Tl3SbTe4 (P-31c, No. 163) by ML-r2SCAN+rVV10 -> lattice contribution to the thermal conductivity at 300 K (directional average, single isotope per element, r2SCAN + BTE) 0.43 W m⁻¹ K⁻¹
Bi3Cr6Mn4YbO28 (P4mm, No. 99), at 300 K by ML-r2SCAN+U -> lattice contribution to thermal conductivity in the isotopically pure limit 5.0 W m⁻¹ K⁻¹
ZnHg3Mg4Li8P8 (P-4m2, No. 115), temperature: 300 by ML-r2SCAN meta-GGA -> lattice contribution to the thermal conductivity at 300 K (directional average, single isotope per element, r2SCAN + BTE) 1.68 W m⁻¹ K⁻¹
potassium perchlorate (I41/a, No. 88), at 300 K by ML-r2SCAN meta-GGA -> lattice contribution to thermal conductivity in the isotopically pure limit 1.26 W m⁻¹ K⁻¹